ML-r²SCAN with HSE06 band edges predicts that a Cl substitutional on O in ordered Ga0.5Al1.5O3 in Ia-3 (remark: further charges may be stable) has a transition level above valence band (+1/0) of 5.60 eV.

ML-DFT (r2SCAN) predicts that ordered Sc0.2In0.8N in Pmc21 has an electronic permittivity by r2SCAN of 7.42.